These calculated values have been blurred a little, so none is exact.

The migration barrier ΔEm in all three dimensions (upper limit) that approximate r²SCAN assigns to Ga migration by the interstitial mechanism in ZrSiO4 (I41/amd, zircon-type, charge +1) is 2.37 eV.
The value we adopt for the approximate r²SCAN migration barrier ΔEm in all three dimensions (upper limit) of oxygen-vacancy-assisted migration of oxygen-site sulfur in polar orthorhombic HfO₂ (#29, charge state +2) is 2.10 eV.
For the migration barrier ΔEm in all three dimensions (upper limit) of nitrogen-vacancy-assisted migration of nitrogen-site phosphorus in hexagonal BN (#194, charge state +1), approximate r²SCAN yields 6.59 eV.
Approximate r²SCAN | Zrᵢ diffusion in rhombohedral YOF (#166, charge state +2, unpaired electrons: 2) (remark: In r2SCAN the search met a form with two or more host atoms on other elements' sites, 4.4 eV under the path's top; If the spin changes on the way, to 0 unpaired electrons, the barrier in r2SCAN could be as low as 4.44 eV; If the spin changes on the way, to 0 unpaired electrons, the barrier in HSE06 could be as low as 4.43 eV) | migration barrier ΔEm in all three dimensions (upper limit) | about 4.90 eV
